Surrogate-model predictions

Crystal, Functional, Remark, Work of separation W_sep [J/m²]
WSi2(101)–Pd(001) interface, surrogate r²SCAN+rVV10, "this method has passed no lab check, and failed one on pairs that react", 4.3
wurtz-stannite Cu2ZnSiS4(010) on top of trigonal SnS2(0001), surrogate r²SCAN+rVV10, -, 0.4
Fd-3m Ca2Ta2O7(110) on Fd-3m MgSc2S4(110), surrogate r²SCAN+rVV10, -, 0.8
P63/mmc Lu(10-11) on Fm-3m PbTe(100), surrogate r²SCAN+rVV10, this method failed a lab check: work of separation, 2.3
hexagonal Mg(0001) on top of tetragonal Ta2Ni(110), surrogate r²SCAN+rVV10, -, 2.8
cubic HfO2(111) on top of hexagonal LiO(0001), surrogate r²SCAN+rVV10, -, 0.7
cubic ZrMo2(110) on top of hexagonal Hf5Ge3(10-10), surrogate r²SCAN+rVV10, -, 5.4
cubic FeNi3(111) on top of bcc W(111), surrogate r²SCAN+rVV10, -, 4.8
orthorhombic AgCuS(001) on top of hexagonal MgTe(10-10), surrogate r²SCAN+rVV10, -, 0.8
monoclinic TiS3(001) on top of tetragonal BaS3(001), surrogate r²SCAN+rVV10, -, 0.2
hexagonal Ta5N6(0001) on top of cubic HfRu(111), surrogate r²SCAN+rVV10, -, 3.6
fcc Rh(111) on top of monoclinic In2Ge2O7(010), surrogate r²SCAN+rVV10, this method failed a lab check: work of separation, 1.6
orthorhombic Nb2C(100) on top of hexagonal Na3As(10-10), surrogate r²SCAN+rVV10, this method failed a lab check: work of separation, 1.3
tetragonal Pd4Se(110) on top of δ-Ni2Si(101), surrogate r²SCAN+rVV10, -, 3.7
CsCl-type LiTl(110) on top of tetragonal MoSi2(001), surrogate r²SCAN+rVV10, -, 1.7
cubic ScPt3(100) on top of L10 NbIr(101), surrogate r²SCAN+rVV10, -, 4.5
P4/mmm PdHg(110) on P6/mmm YCo5(10-10), surrogate r²SCAN+rVV10, -, 2.8
fcc Rh(100) on top of cubic ZnAl2O4(100), surrogate r²SCAN+rVV10, this method failed a lab check: work of separation, 1.8
Imma BaAg2(011) on P63/mmc Tm(0001), surrogate r²SCAN+rVV10, -, 1.6
fcc Pd(111) on top of fcc Al(110), surrogate r²SCAN+rVV10, -, 4.2
tetragonal CuAl2(101) on top of tetragonal Ba2PbO4(110), surrogate r²SCAN+rVV10, this method failed a lab check: work of separation, 2.4
hexagonal Cd(0001) on top of cubic LaRu2(111), surrogate r²SCAN+rVV10, -, 2
CaWO4(001)–TiAl(101) interface, surrogate r²SCAN+rVV10, this method failed a lab check: a work of adhesion's change between two substrates, 1.4
trigonal GeO2(10-11) on top of trigonal Mg3Nb6O11(10-10), surrogate r²SCAN+rVV10, -, 2.5